# Properties predicted by machine learning for real and hypothetical materials (not first-principles results)

According to ML-DFT-r2SCAN, LuGdCaO₄ [Imma, #74] has a m_h* of 2.38 m_e.

According to ML-DFT-r2SCAN, Si-P-Ni glass (14 at.% P and 12 at.% Ni, balance Si) (remark: a learned potential made the glass; the modulus is about 15% above a fully relaxed glass's) has a tensile modulus of 98 GPa.

At the ML-r2SCAN+rVV10 level, GeClF [P21/m] shows a m_h* of 1.48 m_e.

According to ML-DFT-r2SCAN, Ti2Pd on GaP(001) has an interfacial energy of -0.20 J m⁻².

At the ML-r2SCAN+rVV10 level, RbKZnI4 [P21/m] shows an estimated band gap of 3.68 eV.

At the ML-DFT-r2SCAN level, Rh₂FeTa₃ [Cmmm, #65] shows an estimated band gap of 0.00 eV.

According to ML-r2SCAN+rVV10, PdSb₂ (100) deposited on InGaP₂ (112) [zincblende (110)] (remark: this method failed a lab check) has a work of separation of 0.85 J m⁻².

According to ML-DFT-HSE06, WAgRb₂CsO₅ [P2₁/c, #14] has a high-frequency dielectric constant ε_∞ of 2.99.